# Surrogate-model predictions (not simulated directly)

Formula; Space group; Theory; Result
(110)-oriented monoclinic Ti8Fe2Ag3Ge3Ir6 surface; C2/c; ML-RPBE; adsorption energy of CO calculated with the RPBE functional -1.81 eV
(101)-oriented orthorhombic GaPdIn surface; Pnma; ML-RPBE; RPBE adsorption energy of O 0.53 eV
(0001)-oriented trigonal Cu8CaCd3 surface; P3m1; an ML model of the study of adsorption in HSE06 (starting from r2SCAN's structures); energy of adsorption of CO from the Heyd–Scuseria–Ernzerhof (HSE06) functional -0.86 eV
(001)-oriented orthorhombic Ir2PdHf surface; Pmmn; ML-DFT-r2SCAN; DFT-r2SCAN adsorption energy of atomic hydrogen -0.68 eV